Estimated by a model fitted to DFT

When Si on Al's site next to Ta on Al's site in zinc-blende AlAs [F-43m] is calculated with estimated HSE, the E_bind (Si_Al (q = +1) + Ta_Al (q = +1) -> (Si_Al-Ta_Al) (q = +2), positive if bound) is -0.26 eV.